# Approximate values from a learned model for materials that may not exist

ML-r²SCAN run on Rb2SiF6 (#186) finished: electron effective mass = 0.5 m_e
ML-r2SCAN+rVV10 run on amorphous Y52Si48 oxide (remark: a learned potential made the glass) finished: formation energy = -3.5 eV/atom
ML-r²SCAN run on LiCu3 (Cmmm), (201) surface finished: work function = 3.8 eV
ML-HSE06 run on Cr2RuP (Amm2) finished: predicted band gap = 0.0 eV
ML-r²SCAN run on Ni8BAs2 (C2/m), (100) surface finished: surface energy = 1.5 J/m2
an ML model of a dielectric-dependent hybrid with spin–orbit coupling run on CaSnO3/SrSnO3 heterojunction, coherently strained to (001)-oriented GdScO3 (remark: this method failed a lab check) finished: electron barrier from the first layer into the second = -0.3 eV
ML-r²SCAN run on CaMg4Zn (Pmma) finished: formation energy = -0.1 eV/atom
ML-r2SCAN+rVV10 run on a-Hf–Al–Si–O–N (21.9 at.% Hf, 13.8 at.% Al, 4.9 at.% Si, 29.7 at.% O and 29.7 at.% N) (remark: a learned potential made the glass) finished: formation energy = -2.4 eV/atom
ML-r²SCAN run on YZr6Ti2BiAs4 (#221) finished: formation energy = -0.9 eV/atom
ML-r2SCAN with hybrid band edges run on amorphous Si0.8Mg0.2O1.8/SiGe heterojunction (remark: a learned potential made the glass; this method failed a lab check) finished: electron barrier = 3.3 eV
ML-r2SCAN+rVV10 run on Pm-3m ScAl3(110) on Fm-3m Cu(100) (remark: this method failed a lab check) finished: work of separation = 3.0 J/m²
ML-r2SCAN+D3 run on a-SiS (atomic ratio Si:S = 13:87) (remark: a learned potential made the glass) finished: predicted gap without tail states = 2.6 eV
ML-r2SCAN+rVV10 run on TiFeSb (P42/mmc), neutral Sb vacancy, Sb-rich finished: formation energy = 4.0 eV
ML-r2SCAN with hybrid band edges run on amorphous Al0.9Zn0.1O1.45/Ge heterojunction (remark: a learned potential made the glass; this method failed a lab check) finished: electron barrier = 2.5 eV
ML-r2SCAN+rVV10 run on amorphous Al41Ge34Zr13La12 oxide (remark: a learned potential made the glass) finished: formation energy = -2.8 eV/atom
ML-r2SCAN with HSE06's shift run on a-Si–Sr–Al–O–N (28.4 at.% Si, 8.8 at.% Sr, 4.6 at.% Al, 29.7 at.% O and 28.5 at.% N) (remark: a learned potential made the glass; this method failed a lab check) finished: predicted Tauc gap = 4.9 eV
ML-r2SCAN+rVV10 run on a-Zn–In–Zr–O (25 at.% Zn, 13.2 at.% In, 5.7 at.% Zr and 56.1 at.% O) (remark: a learned potential made the glass) finished: density = 6.0 g/cm³
ML-RPBE run on YMnIn6 (#221), (111) slab finished: adsorption energy of N by RPBE = 0.4 eV
ML-r2SCAN+rVV10 run on Hf(0001) on top of Li2O(111) (remark: this method failed a lab check) finished: work of separation = 0.7 J/m²
ML-r²SCAN run on W with La in solid solution (500 K) finished: free energy of segregation to grain boundaries = -2.7 eV
ML-r²SCAN run on InOI (I41/a), (100) surface finished: ionization potential = 6.3 eV
ML-r²SCAN run on KTaNb3O6 (#12), pair of Nb_K and K_Nb antisite defects, charge: 0 finished: energy to exchange two nearby atoms = 5.3 eV
ML-r2SCAN+rVV10 run on a-SnGeTeSe (atomic ratio Sn:Ge:Te:Se = 8:39:30:23) (remark: a learned potential made the glass) finished: formation energy = -0.1 eV/atom
ML-r²SCAN run on NbO on GaP(001) finished: interface energy = -0.2 J/m²